Within ML-DFT-r2SCAN, Tl solute in Cu at 750 K is found to have a free energy of grain boundary segregation of -0.7 eV.
a LaCu₄Au(100) slab [F4̄3m, No. 216] was studied in ML-DFT-r2SCAN, where its surface energy equals 1.2 J/m^2.
Within ML-r2SCAN+rVV10 on a learned potential's paths, Ca vacancy migration in CaSe (calcium selenide) [Pnma, No. 62] (ion charge: 2, path: the easiest) is found to have a migration energy barrier of 1.2 eV.
The (101) surface of Ta3Sn2 [I-42m] was studied in ML-DFT-r2SCAN, where its surface energy equals 1.5 J/m^2.
FeRh₂O₄ [I4₁/amd, No. 141] was studied in ML-r2SCAN+U, where its hole effective mass equals 5 m₀.
amorphous Si84Ta16 oxynitride with 6% N was studied in ML-DFT-r2SCAN (remark: a learned potential made the glass), where its estimated bandgap energy with band tails included equals 3.2 eV.
Mg₂HgZn₂S₅ [P3̄, No. 147] was studied in an ML model of an optimally tuned hybrid with spin-orbit coupling, where its estimated E_g equals 3.1 eV.
Within ML-DFT-HSE06, Ge₁₀H₁₂F₈ [P2₁/c, No. 14] is found to have an estimated E_g of 3.8 eV.